Estimated by a model fitted to DFT

Calculations on Al_C bound to a nearest-neighbour C vacancy with charge +1 in C (diamond-cubic) with ML-predicted r2SCAN yield a migration barrier of 8.68 eV. With ML-predicted HSE06, we obtain for the P vacancy beside As substituting for In in zinc-blende InP (space group F-43m) (remark: shallow levels aren't counted) a +1/0 thermodynamic level below the CBM of 0.24 eV. Calculations on a nearest-neighbor pair of a F_i interstitial and substitutional iodine on the silicon sublattice in 4H-SiC with ML-HSE06 yield a binding energy (positive if they attract) (I_Si(-1) + F_i(-1) → I_Si–F_i(-2)) of 0.37 eV. With surrogate HSE06, we obtain for the Na_Ga substitutional defect directly beside one Ge atom in place of a host Ga atom in β-Ga2O3 a binding energy (positive if they attract) (Ge_Ga(+1) + Na_Ga(-1) → Ge_Ga–Na_Ga(0)) of 0.64 eV. With estimated r2SCAN, we obtain for interstitial lanthanum diffusion in GaP (space group F-43m) (zinc-blende, charge +3) a long-range migration barrier of 1.49 eV. Calculations on the As_O-Be_i complex in monoclinic ZrO2 with ML-HSE06 yield a binding energy with pair and constituents neutral of 2.29 eV. With ML-HSE06, we obtain for a pair made of substitutional F on the O site and interstitial vanadium in o-HfO2 (space group #29) (remark: shallow levels aren't counted) an E(+2/+3) - E_VBM of 3.08 eV. Calculations on Ca substituting for Al paired with a Te_N substitution in w-AlN with ML-predicted HSE06 yield a pair binding energy (Ca_Al(+1) + Te_N(+3) → Ca_Al–Te_N(+4)) of 2.29 eV. Calculations on Te_O with a neighbouring V_O carrying total charge +2 in TiO2 (rutile) with ML-HSE06 yield a migration barrier of 2.2 eV. With ML-HSE06, we obtain for a complex of a sodium atom occupying a silicon site and tellurium substituting for oxygen in α-quartz SiO2 a binding energy with pair and constituents neutral of 6.14 eV. Calculations on substitutional O on the As sublattice next to an extra, interstitial Fe atom in zinc-blende GaAs (space group F-43m) with ML-predicted HSE06 (remark: shallow levels aren't counted) yield a location of ε(0/-1) above the valence band edge of 1.04 eV. Calculations on Br at a Si site next to a K atom at an interstitial site in diamond cubic Si with surrogate HSE06 yield a neutral complex dissociation energy of 0.86 eV.